{"formula": "a-In₀.₄₁Zn₀.₂₆W₀.₂₁Sn₀.₁₂O₁.₇₄₅", "xc": "ML-DFT-r2SCAN", "remark": "a learned potential made the glass", "DC dielectric constant": 16}
{"formula": "RhPdBi6", "sg": "C2/m", "xc": "ML-r2SCAN+rVV10", "estimated band gap [eV]": 0.0}
{"formula": "GeNb2Te4", "sg": "P21/c", "xc": "ML-r2SCAN+rVV10", "estimated band gap [eV]": 0.0}
{"formula": "Cs2CuAsTe4", "sg": "I-4", "case": "(211) surface", "xc": "ML-DFT-r2SCAN", "surface formation energy [J/m²]": 0.2}
{"formula": "HoMn5Ru6", "sg": "Immm", "xc": "ML-DFT-r2SCAN", "plasma energy ħω_p [eV]": 3.4}
{"formula": "SrMg2S3", "sg": "P-3m1", "case": "at 300 K", "xc": "ML-DFT-r2SCAN", "lattice thermal conductivity κ_pure of isotopically pure material [W/mK]": 4}
{"formula": "Ti2Nb4C3S3", "sg": "C2/c", "xc": "ML-DFT-r2SCAN", "estimated band gap [eV]": 0.0}
{"formula": "magnesium niobium iron antimonide (MgNb₄Fe₅Sb₅)", "sg": "I4̄, tetragonal", "xc": "ML-DFT-r2SCAN", "intrinsic resistivity at 300 K [μΩ-cm]": 109}
{"formula": "Ba-Cd-Al compound BaCd₄Al₂", "sg": "I4/mmm, tetragonal", "xc": "ML-DFT-r2SCAN", "G [GPa]": 20}
{"formula": "Ba8Sn3Pb3O20", "sg": "P2", "case": "(100) surface", "xc": "ML-DFT-r2SCAN", "ionization potential [eV]": 5.1}
{"formula": "Re(0001)/SnO₂(101) (rutile type) interface", "xc": "ML-r2SCAN+rVV10 with HSE06 band edges", "barrier height ΦBn [eV]": 0.0}
{"formula": "Cd₂Te₂O₇", "sg": "Imma, orthorhombic", "xc": "ML-r2SCAN+U", "G [GPa]": 59}
{"formula": "BaCaSr₃PtTl₂Ag₂", "sg": "Pm, monoclinic", "case": "(001) face", "xc": "ML-DFT-PBEsol", "surface formation energy [J/m²]": 0.5}
{"formula": "Li₅TaCd₃S₃O₁₄", "sg": "P2₁/c, monoclinic", "xc": "ML-DFT-r2SCAN", "B0 [GPa]": 54}
{"formula": "BaCuBN", "sg": "P4/nmm, tetragonal", "xc": "ML-DFT-r2SCAN", "estimated band gap [eV]": 0.0}
{"formula": "BiF₃(010)/BaMoO₃(100) junction", "xc": "ML-r2SCAN+rVV10", "remark": "this method failed a lab check", "W_sep [J/m²]": 1.6}
{"formula": "Ba₃PoSe₂", "sg": "P3̄m1, trigonal", "xc": "ML-r2SCAN+rVV10", "me* [m₀]": 0.4}
{"formula": "CaHfO3/SrGeO3 on LaAl0.75Sc0.25O3(001)", "xc": "an ML model of a dielectric-dependent hybrid+SOC", "remark": "this method failed a lab check", "CBO (SrGeO₃ − CaHfO₃) [eV]": -3.8}
{"formula": "film of amorphous GeO₂ on GaAs", "xc": "ML-r2SCAN with hybrid band edges", "remark": "a learned potential made the glass; this method failed a lab check", "conduction-edge offset (GeO₂ relative to GaAs) [eV]": 0.9}
{"formula": "Tl dissolved in Al at 750 K", "xc": "ML-DFT-r2SCAN", "ΔG_seg at grain boundaries [eV]": -0.7}
{"formula": "Ca3Mg9Si24As32", "sg": "P1", "case": "Mg and As on each other's sites, charge: 0", "xc": "ML-DFT-r2SCAN", "energy cost of swapping two nearby atoms [eV]": 1.9}
{"formula": "Mg₃TeO₆", "sg": "R3̄, rhombohedral", "case": "Sb atom occupying a Te lattice site", "xc": "ML-DD-RSH-CAM", "remark": "further charges may be stable", "charge-state transition level (-/0) referenced to the VBM [eV]": 2.4}
{"formula": "a-Y₀.₅B₀.₄₁P₀.₀₉O₁.₅₉", "xc": "ML-r2SCAN with HSE06's shift", "remark": "a learned potential made the glass; this method failed a lab check", "estimated E_Tauc [eV]": 6.4}
{"formula": "amorphous Bi51Mg31Lu18 oxynitride with 40% N", "xc": "ML-r2SCAN+rVV10", "remark": "a learned potential made the glass", "density [g/cm3]": 7.4}
{"formula": "bilayer TiAg2Cl6", "xc": "ML-r2SCAN+rVV10", "remark": "this method failed a lab check", "work of separation W_sep [J/m²]": 0.24}
{"formula": "Ca-Ag-Zn compound CaAgZn₃", "sg": "I4mm, tetragonal", "xc": "ML-DFT-PBEsol", "estimated band gap [eV]": 0.0}
{"formula": "AgInS₂(101) grown on CsBr(110)", "xc": "ML-r2SCAN+rVV10 with HSE06 band edges", "VBO (AgInS₂ − CsBr) [eV]": 1.4}
{"formula": "niobium gold carbide (Nb₄AuC₂)", "sg": "Cmcm, orthorhombic", "xc": "ML-DFT-r2SCAN", "B0 [GPa]": 227}
{"formula": "amorphous S58B42 oxynitride with 39% N", "xc": "ML-r2SCAN with HSE06's shift", "remark": "a learned potential made the glass; this method failed a lab check", "estimated E_Tauc [eV]": 4.2}
{"formula": "amorphous Sb44Ge30S14Se12", "xc": "ML-DFT-HSE06", "remark": "a learned potential made the glass", "estimated electronic band gap ignoring tail states [eV]": 1.3}
{"formula": "single-layer GeS/1T-TaSe₂", "xc": "ML-r2SCAN+rVV10 with HSE06 band edges", "remark": "this method failed a lab check", "barrier height ΦBn [eV]": 1.8}
{"formula": "Sb", "sg": "R-3m", "case": "dilute W solute", "xc": "ML-r2SCAN+rVV10", "enthalpy of solution from the pure element [eV]": 3.2}